## a-ZrO2/crystalline Nb3WC4 interface
ML-DFT-r2SCAN results
remark: a learned potential made the glass
rigid work of separation: 1.7 J/m^2

## Si/Si0.375Ge0.625 on Ge(110)
ML-HSE06+SOC results
remark: this method failed a lab check
ΔE_c (second layer relative to the first layer): 0.4 eV

## YCu2ScTe4 in I-4
ML-r2SCAN+rVV10 results
average electron effective mass: 1.0 m₀

## cubic LaMg(100)/cubic ZnSe(110) junction
ML-r2SCAN+rVV10 results
remark: this method failed a lab check
work per unit area to separate the interface into two free surfaces: 1.9 J/m^2

## VPd3 on InP(001)
ML-r2SCAN with HSE06 band edges results
remark: this method failed a lab check
n-type Schottky barrier height: 0.4 eV

## As16Cd2HgMg4Zn in P1
ML-DFT-HSE06 results
predicted E_g: 1.4 eV

## amorphous Si46Ge38Se14Te2
ML-DFT-r2SCAN results
remark: a learned potential made the glass
static relative permittivity: 16

## KRb3Mn8Se12 in Cmcm
ML-DFT-HSE06 results
predicted E_g: 0.0 eV